Estimates for ideal, clean interfaces

Fm-3m Ni(100)/Ia-3 Sc₂O₃(100) by ML-r²SCAN+rVV10 (remark: this method failed a lab check: work of separation) → ideal work of separation 1.44 J/m2
P4/mmm SrNb4O6(001) on P4/mcc TaTe4(100) by ML-r²SCAN+rVV10 → ideal work of separation 1.13 J/m2
P6/mmm NdGa2(10-11) on Fd-3m ZrW2(100) by ML-r²SCAN+rVV10 → ideal work of separation 3.61 J/m2
I-43m Ca4Al6O13(100) on I4/mmm Sr2TiO4(001) by ML-r²SCAN+rVV10 → ideal work of separation 1.37 J/m2
Pna2₁ BiInO₃(110)/P-3m1 BaMg₂P₂(10-11) by ML-r²SCAN+rVV10 → ideal work of separation 1.01 J/m2
P63/mmc MoTe2(0001) on I41/amd ScVO4(100) by ML-r²SCAN+rVV10 → ideal work of separation 0.37 J/m2
Fm-3m LaSe(100)/Fd-3m MgCu₂(111) by ML-r²SCAN+rVV10 → ideal work of separation 1.7 J/m2
Pnma Cr₃C₂(001)/P4₂/mnm TaO₂(110) by ML-r²SCAN+rVV10 → ideal work of separation 2.61 J/m2
Pnma SrHfO₃(101)/Fd-3m CoCr₂O₄(100) by ML-r²SCAN+rVV10 → ideal work of separation 2.19 J/m2
P6422 TaSi2(10-10) on Fm-3m NbC(100) by ML-r²SCAN+rVV10 → ideal work of separation 2.57 J/m2
Fd-3m YPt₂(111)/Pm-3m SrHg(100) by ML-r²SCAN+rVV10 → ideal work of separation 2.43 J/m2
I4/mmm MoSi₂(001)/Fd-3m ScNi₂(111) by ML-r²SCAN+rVV10 → ideal work of separation 4.37 J/m2
Im-3m W(111)/Fm-3m YB₁₂(111) by ML-r²SCAN+rVV10 → ideal work of separation 5.34 J/m2
Pm-3m HfRu(111)/Pm-3m Fe₄N(111) by ML-r²SCAN+rVV10 → ideal work of separation 4.22 J/m2
P6/mmm NbAu2(10-10) on P-3m1 MgCl2(0001) by ML-r²SCAN+rVV10 (remark: this method failed a lab check: work of separation) → ideal work of separation 0.3 J/m2
Im-3m V(100) on P4/mmm CuAu(001) by ML-r²SCAN+rVV10 → ideal work of separation 4.75 J/m2